Note: every value here is a machine-learned estimate of the named method's result; none was calculated or measured. Some random noise has been added.

For an interstitial Ta atom immediately neighbouring an extra Hf atom between lattice sites in SiGe (F-43m) (remark: all defects neutral), surrogate HSE06 gives the defect-pair binding energy as about 1.5 eV.
We consider the 1NN complex of the C_i defect with Zr at an interstitial site in Si (Fd-3m), for which the surrogate HSE06 defect-pair binding energy (all species neutral, positive for attraction) is 1.6 eV.
Note that the surrogate HSE06 defect-pair binding energy for the nearest-neighbour configuration of W occupying one Si site and one Hf atom in an interstitial position in silicon (remark: all defects neutral) is 2.37 eV.
Surrogate HSE06 predicts the interstitial trapping energy (energy before capture minus energy after, neutral charge states throughout) for interstitial Nb held at a vacant site bordered by three Sn in substitutional positions in silicon to be 2.2 eV.
The table lists the surrogate HSE06 neutral binding energy (referenced to the two isolated neutral defects, positive if pairing is favoured) for the nearest-neighbour configuration of the Sn-on-Ge substitution and an interstitial B atom in SiGe, ordered as zinc blende (the real alloy is random) as 0.51 eV.
At the surrogate HSE06 level, the pair dissociation energy (energy needed to split the neutral pair into isolated neutral defects) for a pair of adjacent defects in germanium comprising Li substituting for Ge and In on the Ge sublattice is 1.3 eV.
The surrogate HSE06 number for the binding energy of the added interstitial of Cl at an interstitial site attached to a cluster of one Ga substituted next to a vacancy in Si (Fd-3m) (remark: all defects neutral) is 4.1 eV.
The table lists the surrogate HSE06 pair stabilization energy (energy saved by combining two neutral defects into a neutral complex) for the Re-on-Ge substitution paired with the Ti interstitial at nearest-neighbour distance in Ge (Fd-3m) as 2.41 eV.
We consider a single Cu atom replacing Si as a nearest neighbour of one Cr atom in an interstitial position in SiGe (F-43m), for which the surrogate HSE06 binding energy (neutral pair relative to its separate neutral parts, positive if bound) is 2.2 eV.
Here the defect-defect binding energy for the Zr_i defect directly beside substitutional As in Si (Fd-3m) (remark: all defects neutral) is given by surrogate HSE06 as 0.1 eV.
Surrogate HSE06 | the H_i defect and a single Cd atom replacing Si side by side in Si (remark: all defects neutral) | pairwise binding energy | 2.1 eV
For one Cu atom in place of a host Ge atom adjacent to substitutional Fe in Ge (remark: all defects neutral), surrogate HSE06 gives the defect-defect binding energy as 0.6 eV.
